Compound, Space group, System, Functional, Remark, Result
glassy Ge18.5Ta8.4Mg5.4Ti1.3O66.3, -, -, an ML model of a learned potential, -, mass per unit volume 4.53 g/cm³
Sc(0001) on NaCl(001) (rock salt structure), -, -, ML-r²SCAN+rVV10, this method failed a lab check, interfacial work of separation 0.45 J/m^2
"melt-quenched amorphous nickel-titanium-silicon (71 at.% Ni, 23 at.% Ti and 6 at.% Si)", -, -, ML-DFT (r2SCAN), a learned potential made the glass, density (d) 7.66 g/cm³
BaYPuO6, #163, evaluated at temperature T = 300 K, ML-r²SCAN+U, -, monoisotopic lattice thermal conductivity 3.03 W/(m K)
Ta2Rh2SnSb, Pn-3m, -, ML-DFT (r2SCAN), -, bulk modulus 180 GPa
BaCu2SiS4, I222, at 300 K, ML-DFT (r2SCAN), -, monoisotopic lattice thermal conductivity 1.50 W/(m K)
GeS2, Fdd2, Sb on Ge's site, ML-hybrid DFT (HSE06), further charges may be stable, (+1/0) charge transition level above the VBM 1.81 eV
Rh, Fm-3m, dilute Ir solute, ML-DFT (r2SCAN), -, solution energy relative to the elemental solute -0.02 eV
"Ag2F(10-10) (P-3m1)/Pd3S(001) (Cmcm) junction, fit 2", -, -, ML-r²SCAN+rVV10, this method failed a lab check, interfacial work of separation 1.79 J/m^2
Sr2Co4Cu5Ag, #47, -, ML-DFT (r2SCAN), -, ΔHf 0.08 eV/atom
Y2Mo4PdP3, P-4m2, -, ML-DFT (r2SCAN), -, Drude plasma energy ħΩ_p 2.96 eV
Tl2PdO4, #64, "neutral V_O center, μ_O at the O-rich limit", ML-DFT (r2SCAN), -, formation enthalpy 1.30 eV
TlCdBrF2, #99, -, ML-hybrid DFT (HSE06), -, predicted electronic band gap 3.72 eV
CaAl4O7(110) (C2/c) deposited on Te2SO7(010) (Pmn21), -, -, ML-r²SCAN+rVV10 with HSE06 band edges, -, valence-band offset (film minus the substrate) 2.10 eV
crystalline AuRu on a-SiO2, -, -, ML-DFT (r2SCAN), a learned potential made the glass; this method failed a lab check, metal gate effective work function 4.88 eV
SrNi2As2, #139, -, ML-hybrid DFT (HSE06), -, predicted electronic band gap 0.00 eV
Co4Sb3P4OsO20, P21/c, -, ML-r²SCAN+U, -, predicted electronic band gap 1.18 eV
EuMn2V2O8, R-3, -, ML-r²SCAN+U, -, electron effective mass 4.6 mₑ
ScNi2–InP(001) interface, -, -, ML-DFT (r2SCAN), -, areal energy density of the interface -0.32 J/m^2
Mn5Si3 on Ge(001), -, -, ML-DFT (r2SCAN), -, areal energy density of the interface 2.52 J/m^2
ErZn12–In2AsP(110) interface, -, -, ML-DFT (r2SCAN), -, areal energy density of the interface 0.62 J/m^2
ZnSe0.0625Te0.9375/Hg0.375Zn0.125Cd0.5Te on Zn0.375Cd0.625Te(001), -, -, ML-HSE06 with spin–orbit coupling, this method failed a lab check, valence-band offset (first layer minus the second layer) -0.13 eV
Mn4Al2BiIr, #1, -, ML-DFT (r2SCAN), -, average linear thermal expansion coefficient at 300 K 14.4 ppm/K
BiZnS2Cl, #11, -, ML-DFT (r2SCAN), -, electronic contribution to the dielectric constant from r2SCAN 6.44
Cd(0001)/Sr-terminated orthorhombic perovskite-structured SrHfO3(010) interface, -, -, ML-r²SCAN+rVV10, this method failed a lab check, interfacial work of separation 0.66 J/m^2
amorphous As40Si6Se54, -, -, ML-r²SCAN+D3, a learned potential made the glass, energy of formation per atom -0.08 eV/atom
Ca2N contact to monolayer SnO, -, -, ML-r²SCAN+rVV10 with HSE06 band edges, this method failed a lab check, electron Schottky barrier 1.60 eV
H9C9N3O, P-1, -, ML-r²SCAN+rVV10, -, hole effective mass 6.9 mₑ
K2SrP2O6, #12, -, ML-DFT (r2SCAN), -, shear modulus μ 27.4 GPa
ordered Cd0.5Zn0.5In2Se2S2, #216, -, ML-GW (G0W0 from HSE06), -, predicted electronic band gap 1.84 eV
Ta4GaC2S(001) surface, #38, -, ML-DFT (r2SCAN), -, surface energy σ 0.51 J/m^2
Mn2CoPt3, P63, -, ML-DFT (r2SCAN), -, Drude plasma energy ħΩ_p 3.39 eV